Nb3Ca10SeO19 (space group No. 174)
functional: ML-HSE06
index of refraction (n): 1.95

TaSr2O3N (space group No. 36)
functional: ML-r²SCAN
index of refraction (n): 2.16

BaSr3S4 (space group No. 25)
functional: ML-r2SCAN and r2SCAN+rVV10
index of refraction (n): 2.09

W2ScKO8 (space group No. 15)
functional: ML-HSE06
index of refraction (n): 1.99

MnNiZn2O6 (space group No. 15)
functional: ML-HSE06
index of refraction (n): 2.38

MoO3 (space group Pna21)
functional: ML-HSE06
index of refraction (n): 2.24

K2Ca(SeO3)2 (space group R-3m)
functional: ML-HSE06
index of refraction (n): 1.654

V3Sc2SrO11 (space group No. 2)
functional: ML-r²SCAN
index of refraction (n): 2.12

VPbO3Br (space group No. 62)
functional: ML-HSE06
index of refraction (n): 2.28

La2Ca3Ba3Te9 (space group No. 7)
functional: ML-r2SCAN and r2SCAN+rVV10
index of refraction (n): 2.57

Na4Sr4As2IrF26 (space group P-1)
functional: ML-r2SCAN, of the electrons alone, at long wavelengths
index of refraction (n): 1.488

PdFeF5 (space group No. 15)
functional: ML-r2SCAN+U+rVV10 and HSE06
index of refraction (n): 1.70